Estimated by a model fitted to DFT

## α-quartz SiO2, N at an interstitial site adjacent to one C atom in place of a host Si atom
ML-estimated HSE06 results
charge-conserving binding energy for C_Si(0) + N_i(+1) → C_Si–N_i(+1): 1.87 eV

## theta-Al2O3, one F atom in place of a host O atom directly beside Sn occupying one Al site
ML-predicted HSE06 results
remark: shallow levels aren't counted
charge transition level (+2/0) below the conduction band minimum: 2.7 eV

## sinoite (Si2N2O), nearest-neighbour pair of the Si interstitial and one Cl atom in place of a host N atom
ML-HSE06 results
defect-pair binding energy for Cl_N(+2) + Si_i(0) → Cl_N–Si_i(+2): 0.42 eV

## monoclinic HfO2, interstitial Hf next to interstitial Li
ML-estimated HSE06 results
binding energy (positive if they attract) (Hf_i(+3) + Li_i(+1) → Hf_i–Li_i(+4)): -0.42 eV

## CaF2 in Fm-3m, one Si atom in place of a host Ca atom directly beside the Ga-on-F substitution
ML-HSE06 results
remark: shallow levels aren't counted
transition level above valence band (+1/-1): 7.1 eV

## wurtzite AlN, Mg occupying one Al site with Te on the N sublattice as its nearest neighbour
ML-predicted HSE06 results
remark: shallow levels aren't counted
+2/+1 thermodynamic level below the CBM: 4.63 eV

## wurtzite GaN in P63mc, Mn-on-Ga substitution directly beside the K interstitial
estimated HSE06 results
binding energy at E_F = mid-gap: 0.71 eV

## Cu2O, Fe on interstitial sites carrying total charge +1, cuprite
estimated r2SCAN results
kinetic barrier to long-range diffusion: 0.45 eV

## rutile GeO2 in P42/mnm, empty Ge lattice site paired with the Ge vacancy at nearest-neighbour distance
estimated HSE06 results
remark: shallow levels aren't counted
-3/-4 thermodynamic level (from VBM): 2.27 eV

## bulk hexagonal BN, nearest-neighbor pair of a vacant B site and Ta in place of one B atom
estimated HSE06 results
remark: shallow levels aren't counted
distance of the -1/-2 level below the conduction band: 0.86 eV

## β-Ga2O3 in C2/m, Ca_Ga substitution next to Mo replacing a Ga atom
ML-estimated HSE06 results
energy released by the reaction Ca_Ga(-1) + Mo_Ga(+1) → Ca_Ga–Mo_Ga(0): 0.53 eV

## HfZrO4 in Pc, Ge_Hf-Lu_Zr pair, an ordered alloy
ML-HSE06 results
complex binding energy, Ge_Hf(0) + Lu_Zr(-1) → Ge_Hf–Lu_Zr(-1): 0.19 eV

## In2O3 in Ia-3, In-site Ta with an adjacent In vacancy, q = -1, bixbyite
ML-predicted HSE06 results
migration barrier: 3.19 eV

## BeO, vacancy-assisted Cu on Be sites (with V_Be) in charge state -4, wurtzite
ML-predicted HSE06 results
activation energy for migration: 1.8 eV

## cubic diamond (C), one Si atom in place of a host C atom with interstitial Co as its nearest neighbour
ML-estimated HSE06 results
energy released by the reaction Si_C(0) + Co_i(-1) → Si_C–Co_i(-1): 0.75 eV

## hafnon (HfSiO4), S on the O sublattice as a nearest neighbour of one Si atom in place of a host Hf atom
estimated HSE06 results
remark: shallow levels aren't counted
+4/+2 thermodynamic level (from VBM): 1.15 eV

## zinc-blende GaP, Ga vacancy beside Mg at a Ga site
ML-HSE06 results
remark: shallow levels aren't counted
CBM-referenced depth of ε(-2/-3): 1.06 eV

## β-Si3N4, nearest-neighbour pair of the C-on-N substitution and C substituting for N
ML-estimated HSE06 results
complex binding energy, C_N(0) + C_N(+1) → C_N–C_N(+1): 0.71 eV

## zinc-blende ZnSe, interstitial C in charge state 0
ML-estimated r2SCAN results
activation energy for migration: 1.01 eV

## CoSi2, Zr on Si moving with a neighbouring V_Si, fluorite-type
surrogate r2SCAN results
activation energy for migration: 2.07 eV

## CuAu-type InGaAs2, Si on Ga's site next to interstitial K, an ordered alloy
ML-estimated HSE06 results
binding energy in the neutral charge state: -0.33 eV

## litharge-type SnO, single Al atom replacing Sn immediately neighbouring substitutional Lu on the Sn site
estimated HSE06 results
binding energy at E_F = mid-gap: 0.33 eV

## zinc-blende CdTe, Ga_Cd-Nb_Cd pair
ML-predicted HSE06 results
complex binding energy with E_F at the conduction band's bottom: 0.05 eV

## zinc-blende GaSb, In_Ga-Ti_Ga pair
surrogate HSE06 results
binding energy for E_F pinned at the conduction band's bottom: 0.01 eV

## ZnTe in F-43m, substitutional Mn on the Zn sublattice beside substitutional F on the Te sublattice
ML-predicted HSE06 results
binding energy, neutral complex from neutral partners: 1.31 eV

## InGaZnO4 in P2/m, complex of a N_O substitution and S at an O site, an ordered alloy
ML-predicted HSE06 results
binding energy for N_O(0) + S_O(+1) → N_O–S_O(+1): 1.22 eV

## zircon, ZrSiO4, Sr on Si's site next to Sr on Zr's site
ML-HSE06 results
binding energy (positive if they attract) (Sr_Si(0) + Sr_Zr(-2) → Sr_Si–Sr_Zr(-2)): 0.87 eV

## wurtzite ZnO, Mo on Zn's site next to a vacancy of O
estimated HSE06 results
remark: shallow levels aren't counted
ε(+2/+1) above the valence band maximum: 1.69 eV

## Si-I, vanadium interstitial complexed with the vanadium interstitial
ML-predicted hybrid DFT (HSE06) results
binding energy of the complex ((vanadium_i–vanadium_i)[+1] formed from vanadium_i[0] + vanadium_i[+1], positive if bound): 1.26 eV

## rock-salt MgO, potassium atom at an interstitial site paired with interstitial sodium
surrogate HSE06 results
association energy for K_i(+1) + Na_i(+1) → K_i–Na_i(+2): -0.32 eV

## rhombohedral LaAlO3, nearest-neighbor pair of a silicon atom occupying a lanthanum site and sulfur on the oxygen site
surrogate HSE06 results
remark: shallow levels aren't counted
transition level for +1/-1 relative to the VBM: 4.68 eV

## zinc-blende GaAs, Li_Ga substitutional defect and substitutional Sr on the Ga site on neighbouring sites
surrogate HSE06 results
remark: shallow levels aren't counted
transition level below conduction band (0/-1): 1.08 eV